Compound	Symmetry	System	Method	Remark	Result
GeHgNa2S2Te2	Fmm2	neutral Na-site vacancy, Na-rich	ML-DFT-r2SCAN	-	defect formation energy 2.41 eV
amorphous W49Ti12B28Nb11	-	-	ML-DFT-r2SCAN	a learned potential made the glass	formation energy -0.02 eV/atom
amorphous 58.4WO3–12.4In2O3–19.1ZnO–10.1GeO2 (mol%)	-	-	ML-r2SCAN+rVV10	a learned potential made the glass	density 5.93 g/cm³
Bi15InAs16O64	I-4m2	-	ML-DFT-PBEsol	-	energy of formation -1.31 eV per atom
BiOBr monolayer in contact with Cu3Au(111)	-	-	ML-r2SCAN+rVV10	-	unrelaxed work of separation 0.41 J/m²
film of a-AlErO3 on InAs	-	-	ML-r2SCAN with hybrid band edges	a learned potential made the glass; this method failed a lab check; 4f levels left out	electron barrier 3.47 eV
SnTe2Zn	P3m1	-	ML-DFT-r2SCAN	-	electronic permittivity by r2SCAN 13.6
NiB/BP(001) interface	-	-	ML-r2SCAN with HSE06 band edges	this method failed a lab check	electron barrier 1.25 eV